According to ML-r²SCAN, the CdSe (0001)–InBi interface has a specific interfacial energy of 0.1 J/m^2.
At the ML-r²SCAN level, the CdS (10-10)–La3Sn7 interface shows a specific interfacial energy of -0.8 J/m^2.